Values estimated by a neural network

With ML-r²SCAN+U+rVV10, we obtain for C2H14Mn2N2O10As2 (space group P1) an electron density of states mass of 0.55 m_e. With ML-r²SCAN, we obtain for BeMnSiO$_4$(OH) (space group Pc) an electron density of states mass of 5.8 m_e. With ML-r²SCAN+rVV10, we obtain for Na3KAu2Bi2 (space group Pm) an electron density of states mass of 0.51 m_e. Calculations on Se13H18O2 (space group P-1) with ML-r²SCAN+rVV10 yield an electron density of states mass of 2.27 m_e. With ML-r²SCAN+rVV10, we obtain for Ba$_2$VSeS$_2$ (space group C2/m) an electron density of states mass of 1.76 m_e. With ML-r²SCAN+U, we obtain for MgMnCr$_4$O$_8$ (space group F$\bar{4}$3m) an electron density of states mass of 1.54 m_e. Calculations on Co$_3$NbO$_8$ (space group P1) with ML-r²SCAN+U yield an electron density of states mass of 10.8 m_e. Calculations on Ca$_3$P$_{14}$ (space group P2$_1$/c) with ML-r²SCAN yield an electron density of states mass of 2.03 m_e.